ML-r2SCAN gives the interface between W3Lu and a-ZrO2, with 2 interfacial O atoms per nm² (remark: a learned potential made the glass) a unrelaxed work of separation of 4.08 J/m².
ML-r2SCAN predicts that the interface between largely disordered NbRu and a-HfO2, with 2 interfacial O atoms per nm² (remark: a learned potential made the glass) has a unrelaxed work of separation of 3.41 J/m².
ML-r2SCAN gives the interface between crystalline NbTiC2 and a-SiO2 (remark: a learned potential made the glass) a unrelaxed work of separation of 0.77 J/m².
ML-r2SCAN predicts that the interface between Pd3Mo and a-ZrO2, with 2 interfacial O atoms per nm² (remark: a learned potential made the glass) has a unrelaxed work of separation of 2.31 J/m².
ML-r2SCAN gives the interface between Ir3Zn and a-HfO2 (remark: a learned potential made the glass) a unrelaxed work of separation of 1.79 J/m².
ML-r2SCAN gives the interface between PtSi3 and a-HfSiO4, with 2 interfacial O atoms per nm² (remark: a learned potential made the glass) a unrelaxed work of separation of 1.63 J/m².
ML-r2SCAN gives crystalline MoSc on amorphous HfSiO4 (remark: a learned potential made the glass) a unrelaxed work of separation of 3.35 J/m².
ML-r2SCAN predicts that the interface between largely disordered Ni3Hf and a-Al2O3 (remark: a learned potential made the glass) has a unrelaxed work of separation of 3.39 J/m².
ML-r2SCAN predicts that the interface between MoOs and a-HfO2 (remark: a learned potential made the glass) has a unrelaxed work of separation of 2.81 J/m².
ML-r2SCAN gives the interface between largely disordered Zn3Hf and a-HfO2, with 4.5 interfacial O atoms per nm² (remark: a learned potential made the glass) a unrelaxed work of separation of 3.84 J/m².
ML-r2SCAN gives the interface between Y3Fe and a-HfO2 (remark: a learned potential made the glass) a unrelaxed work of separation of 3.56 J/m².
ML-r2SCAN predicts that MoY on amorphous SiO2 (remark: a learned potential made the glass) has a unrelaxed work of separation of 2.75 J/m².